Surrogate-model predictions

- YPO4 (110) covered by IrO2 (110): estimated r2SCAN+rVV10 (remark: this method failed a lab check: work of separation) work of separation W_sep 1.2 J/m2
- MgGeP2 (110) covered by YP (100): estimated r2SCAN+rVV10 (remark: this method failed a lab check: work of separation) work of separation W_sep 0.9 J/m2
- CoPt (100) covered by Ti5Si3 (10-11): estimated r2SCAN+rVV10 work of separation W_sep 5 J/m2
- Pm-3m NdZn(110) on P63/mmc Pt2B(0001): estimated r2SCAN+rVV10 work of separation W_sep 3.6 J/m2